Machine-learning estimates for materials that may not exist (not calculations):

HfN(100)/1L InSe contact | ML-r2SCAN+rVV10 with HSE06 band edges (remark: this method failed a lab check) | n-type SBH 0.43 eV